Within ML-DFT (r2SCAN), CoCrS3 [No. 11] is found to have an electron effective mass of 1.59 m_e.
Within ML-r2SCAN+U, AgNiF3 [No. 165] is found to have an electron effective mass of 0.49 m_e.
Within ML-RPBE, the (0001) surface of Pd2BiTe2 [No. 194] is found to have an adsorption energy of COOH by RPBE of 0.64 eV.
Within ML-DFT (r2SCAN), YRhBC [No. 129] is found to have a predicted band gap of 0.00 eV.
WGe2 on 4H-SiC(000-1) was studied in ML-DFT (r2SCAN), where its interface energy equals 2.06 J/m².
Within ML-r2SCAN+rVV10, Cs5H3Br2 [No. 12] is found to have a predicted band gap of 3.18 eV.
C4H4N4Cl2 [No. 14] was studied in ML-r2SCAN+rVV10, where its predicted band gap equals 2.91 eV.
InSr2PbO [No. 148] was studied in ML-r2SCAN+rVV10, where its formation energy equals -1.42 eV/atom.
Within ML-DFT (r2SCAN), La2Ba2O5 [No. 84] is found to have an electron effective mass of 0.84 m_e.
Li3PO4 (010) (lithiophosphate type) covered by Li (110) was studied in ML-r2SCAN+rVV10 with HSE06 band edges, where its electron barrier equals 2.37 eV.
Within ML-DFT (r2SCAN), La4Ir6O19 [No. 197] (remark: without LO-TO splitting) is found to have a highest zone-center phonon of 693 cm-1.
Within ML-DFT (r2SCAN), BaO–SiO2–B2O3–Ta2O5 glass (42.2 mol% BaO, 37.3 mol% SiO2, 11.4 mol% B2O3, 9 mol% Ta2O5) (remark: a learned potential made the glass) is found to have a static dielectric constant of 9.9.
a Pd3Sn/Ge (110) stack was studied in ML-r2SCAN with HSE06 band edges (remark: this method failed a lab check), where its electron barrier equals 0.58 eV.
double-layer Th2STe6 was studied in ML-r2SCAN+rVV10 (remark: this method failed a lab check), where its work of separation equals 0.340 J/m².
Ba6Zr7Tc(BO3)14 [No. 1] was studied in ML-hybrid DFT (HSE06), where its predicted band gap equals 3.17 eV.
Within ML-r2SCAN+rVV10, VMn2B4 [Immm] is found to have a predicted band gap of 0.00 eV.
Within ML-r2SCANh, Sr2Sm4Zn4PdO13 [No. 13] is found to have a static dielectric constant of 19.4.
Magnesium replacing indium in ordered In1.5Al0.5O3 [No. 148] was studied in ML-r2SCAN with HSE06 band edges (remark: further charges may be stable), where its transition level above valence band (0/-1) equals 1.08 eV.
A neutral missing selenium atom in KCr3Se3 [No. 176] (Se-rich) was studied in ML-r2SCAN+rVV10, where its formation energy equals 3.48 eV.
Within ML-DFT (r2SCAN), a dilute Hf solute in Rh [Fm-3m] is found to have a heat of solution from its element of -2.62 eV.
BaY8SnBr4Cl4 [No. 119] was studied in ML-r2SCAN+rVV10, where its formation energy equals -1.60 eV/atom.
Within ML-hybrid DFT (HSE06), the (100) surface of Sr4As2O3S6 [No. 45] (from the bulk band edges) is found to have an ionization potential of 5.87 eV.
Within ML-r2SCAN+rVV10 with HSE06 band edges, 1L WSSe (S side down)/Al (111) (remark: this method failed a lab check) is found to have an electron barrier of 0.38 eV.
Within ML-r2SCAN+rVV10, the FePt (001) [P4/mmm]/NaCl (110) [Fm-3m] interface, lattice match 3 (remark: this method failed a lab check) is found to have a work of separation of 0.63 J/m².